Estimates, from a fitted model

compound | ML-estimated Debye temperature [K]
Cs$_{3}$Zn$_{2}$SbO$_{6}$ is 247
cadmium osmium sulfide Cd$_{2}$Os$_{2}$S$_{7}$ is 267
Te3P2 is 176
nickel ruthenium phosphide NiRu$_{4}$P$_{12}$ is 588
Ni$_{2}$SiTa is 287
magnesium gallium germanide MgGa$_{2}$Ge$_{2}$ is 283
Al2.98Sn0.95Pt0.05 (P63/mmc) is 305
SrZn$_{2}$Bi$_{2}$ intermetallic is 177
rhodium iridium antimonide RhIr$_{4}$Sb$_{12}$ is 280
LaNiPS is 318
cerium nickel boride Ce$_{2}$Ni$_{3}$B$_{6}$ is 505
Tm$_{0.8}$Zr$_{0.2}$ intermetallic (Im$\bar{3}$m) is 189
Ba$_{2}$Fe$_{0.8}$Ni$_{0.2}$OsO$_{6}$ is 363
holmium vanadium boride HoVB$_{4}$ is 806
CeTl$_{12}$Ru$_{4}$ intermetallic is 161
LiMn(GeTe$_{3}$)$_{2}$ is 162
Ga17Au10 is 187
Cu$_{2.74}$Na$_{0.26}$SbSe$_{4}$ (I$\bar{4}$2m) is 220
ZrYb$_{2}$ intermetallic is 155
SrSi$_{4}$NiO$_{10}$ (P4/ncc) is 471
NiBiSeO is 208